Within ML-r2SCAN+rVV10 with HSE06 band edges, selenium(10-10) on top of bismuth oxide (010) is found to have a valence offset (film less substrate) of 0.71 eV. Within ML-DFT-r2SCAN, Nb2Ba4O9 (P-3c1) is found to have a static dielectric constant of 20.6. HfZr4Si2N9 (P-4m2) was studied in ML-DFT-PBEsol, where its phonon-limited resistivity at 300 K equals 41.1 μΩ cm. Within ML-DFT-r2SCAN, Ir as a dilute alloying solute in Ti (P6_3/mmc) is found to have a heat of solution from its element of -1.36 eV. Within ML-r2SCAN+rVV10, amorphous In38Ge31La25Se6 (remark: a learned potential made the glass) is found to have a density of 6.44 g/cm³. Within ML-DFT-r2SCAN, Ta6Bi6SrBa2O27 (Immm) is found to have a hole mass of 2.90 m_e. Within ML-DFT-r2SCAN, Al26.6Si9.3La6.3O37.6N20.2 glass (remark: a learned potential made the glass) is found to have a predicted gap with tail states of 3.08 eV. Within ML-r2SCAN+U, LiSc3Nb2O9 (Immm) is found to have a hole mass of 3.3 m_e. monolayer ZrS2 on IrTe2 was studied in ML-r2SCAN+rVV10, where its unrelaxed work of separation equals 0.28 J/m². PtPd3Mg2 (Cmmm) was studied in ML-DFT-r2SCAN, where its formation energy equals -0.62 eV per atom. Within ML-r2SCAN+rVV10, a film of tin(100) on calcium zirconate (001) (remark: this method failed a lab check) is found to have a work of separation of 0.75 J/m². Within ML-DFT-r2SCAN, Ta5B6 (Cmmm) is found to have a mean linear thermal expansion at 300 K of 5.1 ppm/K. GaVTaC (10-13) (P6_3mc) was studied in an ML model of the study of adsorption in HSE06 (starting from r2SCAN's structures), where its adsorption energy of CO by HSE06 equals -2.17 eV. a film of amorphous Zn0.6Ge0.4O1.2N0.13 on indium arsenide was studied in ML-r2SCAN with hybrid band edges (remark: a learned potential made the glass; this method failed a lab check), where its electron barrier equals 1.44 eV. Within ML-DFT-r2SCAN, Ga29.4Sr7.7Mg5.5O57.4 glass (remark: a learned potential made the glass) is found to have a formation energy of -2.47 eV/atom. Within ML-DFT-r2SCAN, KAg2SbSeS3 (Pmn21) is found to have an electronic permittivity of 5.95.